Surrogate-model predictions

crystal	functional	remark	ideal work of separation (W_sep) [J m-2]
Al(111) on Nb-ended Nb2AlC(0001) (211 MAX structure)	ML-estimated r2SCAN+rVV10	this method has passed no lab check, and failed one on pairs that react	3.96
Pb(001) on MgWO4(010) (wolframite structure)	ML-estimated r2SCAN+rVV10	this method failed a lab check: a work of adhesion's change between two substrates	0.34